These calculated values have been blurred a little, so none is exact.

Going by approximate HSE06, the E_b (isolated defects minus complex) for neutral pair from neutral constituents for an Al–Cu defect pair (Al_Hf–Cu_i) in monoclinic HfO2 (P21/c, monoclinic) should be 5.2 eV.
We consider a Se–vacancy defect pair (Se_As–V_Ga) in ZB GaAs (remark: v_Ga can rearrange into a lower defect), for which the approximate HSE06 E_b (isolated defects minus complex) for neutral pair from neutral constituents is about 2.4 eV.
Based on approximate HSE06, the E_b (isolated defects minus complex) for neutral pair from neutral constituents for a N–F defect pair (N_O–F_i) in ZnGaInO4 (P2/m, monoclinic, ordered mixed crystal) (remark: N_O–F_i(0) can rearrange into a lower defect; the host may rearrange around N_O–F_i(0); N_O–F_i can rearrange into a lower defect; F_i can rearrange into a lower defect) is estimated at about 0.8 eV.
This section concerns a Si–Sn defect pair (Si_Ga–Sn_In) in CuAu-type In0.5Ga0.5As (ordered mixed crystal), whose E_b (isolated defects minus complex) for neutral pair from neutral constituents in approximate HSE06 is -0.24 eV.
For Nb on W's site next to a vacancy of W in 2H-WS2 (P63/mmc), approximate HSE06 gives the E_b (isolated defects minus complex) for neutral pair from neutral constituents as 0.1 eV.
This section concerns a N–vacancy defect pair (N_O–V_In) in bixbyite In2O3 (Ia-3, cubic), whose E_b (isolated defects minus complex) for neutral pair from neutral constituents in approximate HSE06 is 4.31 eV.
Checked the approximate HSE06 E_b (isolated defects minus complex) for neutral pair from neutral constituents for In on Ge's site next to In on Ge's site in diamond-cubic Ge (Fd-3m) and got about 0.5 eV.
The approximate HSE06 functional places the E_b (isolated defects minus complex) for neutral pair from neutral constituents for a N–N defect pair (N_O–N_O) in hexagonal La2O3 (P-3m1, trigonal) (remark: a level of N_O–N_O may be missing) at 0.38 eV.
For a Cu–Na defect pair (Cu_Zn–Na_Zn) in wurtzite ZnO (P63mc, hexagonal) (remark: a level of Na_Zn may be missing), the E_b (isolated defects minus complex) for neutral pair from neutral constituents expected from approximate HSE06 is about 0.87 eV.
